At the ML-r2SCAN with HSE06 band edges level, Zn on O's site in YIn(AsO4)2 in I-4m2 (remark: further charges may be stable) shows an E(+/0) - E$_{VBM}$ of 3.09 eV. According to ML-r2SCAN+rVV10 with HSE06 band edges, the point defect S$_{\mathrm{F}}$ in triclinic Te$_2$O$_3$F$_2$ in P$\bar{1}$, triclinic (remark: further charges may be stable) has an E(+/0) - E$_{VBM}$ of 1.69 eV. According to ML-r2SCAN with HSE06 band edges, the point defect F$_{\mathrm{O}}$ in monoclinic BaGa$_2$Si$_2$O$_8$ in C2/c, monoclinic (remark: further charges may be stable) has an E(+/0) - E$_{VBM}$ of 4.32 eV. According to ML-r2SCAN with HSE06 band edges, Br on Se's site in RhSbSe in P213 (remark: further charges may be stable) has an E(+/0) - E$_{VBM}$ of 1.15 eV. According to ML-HSE06, the point defect Zr$_{\mathrm{La}}$ in monoclinic La$_2$Si$_2$O$_7$ in C2/m, monoclinic (remark: further charges may be stable) has an E(+/0) - E$_{VBM}$ of 5.30 eV. According to ML-r2SCAN with HSE06 band edges, the point defect V$_{\mathrm{N}}$ in tetragonal Na$_2$CN$_2$ in I4/mmm, tetragonal (remark: further charges may be stable) has an E(+/0) - E$_{VBM}$ of 3.44 eV. At the ML-HSE06 level, Zn on Ga's site in Ga2O3 in R-3c (remark: further charges may be stable) shows an E(+/0) - E$_{VBM}$ of 0.50 eV. According to ML-r2SCAN+rVV10 with HSE06 band edges, the point defect Tb$_{\mathrm{Ca}}$ in trigonal Ca$_2$Bi$_2$Se$_5$ in P$\bar{3}$m1, trigonal (remark: further charges may be stable; 4f levels left out) has an E(+/0) - E$_{VBM}$ of 1.44 eV. According to ML-r2SCAN with HSE06 band edges, O vacancy in KIn(TeO3)2 in Pnma (remark: further charges may be stable) has an E(+/0) - E$_{VBM}$ of 2.02 eV. According to ML-HSE06, Zr on Sm's site in SmOF in R-3m (remark: further charges may be stable; 4f levels left out) has an E(+/0) - E$_{VBM}$ of 5.38 eV. At the ML-r2SCAN with HSE06 band edges level, C on In's site in In5C3N in P63mc (remark: further charges may be stable) shows an E(+/0) - E$_{VBM}$ of 0.61 eV. At the ML-HSE06 level, the point defect C$_{\mathrm{P}}$ in orthorhombic Sr$_3$P$_4$ in Fdd2, orthorhombic (remark: further charges may be stable) shows an E(+/0) - E$_{VBM}$ of 0.71 eV. At the ML-r2SCAN with HSE06 band edges level, the point defect In$_{\mathrm{Sn}}$ in orthorhombic SnGeO$_4$ in Cmmm, orthorhombic (remark: further charges may be stable) shows an E(+/0) - E$_{VBM}$ of 0.17 eV. According to ML-HSE06, the point defect La$_{\mathrm{Mg}}$ in orthorhombic MgZnO$_2$ in Pmc2$_1$, orthorhombic (remark: further charges may be stable) has an E(+/0) - E$_{VBM}$ of 3.83 eV. According to ML-r2SCAN with HSE06 band edges, the point defect Sr$_{\mathrm{Cs}}$ in rhombohedral CsRbK$_4$P$_2$ in R$\bar{3}$m, rhombohedral (remark: further charges may be stable) has an E(+/0) - E$_{VBM}$ of 1.24 eV. According to ML-DD-RSH-CAM, the point defect Si$_{\mathrm{As}}$ in orthorhombic Sr$_3$As$_4$ in Fdd2, orthorhombic (remark: further charges may be stable) has an E(+/0) - E$_{VBM}$ of 0.29 eV.